{"compound": "Th6C5", "space_group": "C2/m", "system": "(131) slab", "method": "ML-r2SCAN", "surface formation energy [J/m^2]": 0.95}
{"compound": "Fe/β-Ga2O3(100) interface", "method": "ML-r2SCAN", "interfacial energy [J/m^2]": 3.57}
{"compound": "BaCa/HfO2 gate stack", "method": "ML-r2SCAN", "remark": "a learned potential made the glass", "unrelaxed interfacial separation energy per unit area [J/m^2]": 2.51}
{"compound": "Be4Sb2Te3", "space_group": "P-4m2", "system": "(112) slab", "method": "ML-r2SCAN+rVV10", "surface formation energy [J/m^2]": 0.64}